Task: estimate the ML model of a learned potential result for amorphous Ge30Mg29S41.
Answer: density 3.22 g/cm³